Estimated by a model fitted to DFT

film of ZrSiSe(001) on CuAlS2(110) by estimated r²SCAN+rVV10 (remark: this method failed a lab check: work of separation) => work of separation 0.4 J m-2
Pnma SrY2O4(101) on P63mc AlN(11-20) by estimated r²SCAN+rVV10 => work of separation 1.5 J m-2
film of ThRh3(100) on LaH2(111) by estimated r²SCAN+rVV10 => work of separation 3.5 J m-2
P4/mbm YB4(110) on Pmn21 Cu2ZnSiS4(110) by estimated r²SCAN+rVV10 (remark: this method failed a lab check: work of separation) => work of separation 1.7 J m-2
film of Ti5Si3(10-11) on LaGaO3(001) by estimated r²SCAN+rVV10 (remark: this method failed a lab check: work of separation) => work of separation 2.3 J m-2
film of Ni2In3(0001) on Ag2SiS3(10-1) by estimated r²SCAN+rVV10 (remark: this method failed a lab check: work of separation) => work of separation 0.7 J m-2
film of fcc Co(111) on TaO2(101) by estimated r²SCAN+rVV10 => work of separation 2.8 J m-2
film of YbSi2(11-21) on LiF(100) by estimated r²SCAN+rVV10 (remark: this method failed a lab check: work of separation) => work of separation 0.6 J m-2
Pb(111) bonded to RuB2(210) (ruthenium diboride type) by estimated r²SCAN+rVV10 (remark: this method has passed no lab check, and failed one on pairs that react) => work of separation 1.6 J m-2
Pm-3m LuMg(100) on Pnma CaZrO3(100) by estimated r²SCAN+rVV10 (remark: this method failed a lab check: work of separation) => work of separation 2 J m-2
film of Mo5Si3(101) on YIr2(111) by estimated r²SCAN+rVV10 => work of separation 4.3 J m-2
film of Os(0001) on Ni3Ge(110) by estimated r²SCAN+rVV10 => work of separation 4.9 J m-2
film of NiAs(10-10) on Ta(100) by estimated r²SCAN+rVV10 => work of separation 3.9 J m-2
film of PtIn2(111) on rhombohedral LaAlO3(01-12) by estimated r²SCAN+rVV10 (remark: this method failed a lab check: work of separation) => work of separation 1.1 J m-2
film of TiO2(110) [P42/mnm] on KDyS2(0001) by estimated r²SCAN+rVV10 => work of separation 0.3 J m-2
R-3m Ba2NF(10-14) on P42/mnm SnO2(101) by estimated r²SCAN+rVV10 => work of separation 1.5 J m-2